Estimates, from a fitted model

Each compound, then its ML-estimated Debye temperature [K]
Ce3Sb20As6: 207
CaV2As2: 312
HgAsAu5: 129
TiIn0.6Sn1.4: 291
Cr1.21Te1.96S0.04: 206
TaSe1.84S0.16: 202
CsZn4Al5S12: 299
GeIr2Gd2: 216
Cr0.48Os0.52 (Im-3m): 416
SmRhZn0.98Be0.02: 226
Mn0.91GaCrGe1.09: 343
Sb2FeH4O8: 474
LiBi2: 125
La2CoIr0.2Ti0.8O6: 419
Ba2PbSO6: 255
TaSe0.1S1.9: 245
YO2SiC: 571
Y2Ni12P7 (P-6): 429
LaGe4Ni9: 343
CaCeGe3Ni3: 309
Sn0.9Ge0.1Se2: 174
YNi4: 375
TaCo0.0738Fe1.1562Te3: 179
SiRhYb: 265
LaF6Si6: 388
YGeAs (P63mc): 328
Cs4.92K0.08GeP3 (Pnma): 133
KTe2: 141
AlH7C2INO5: 279
YNbGe: 314
PSeO: 193
HgFeV4O8 (Fd-3m): 418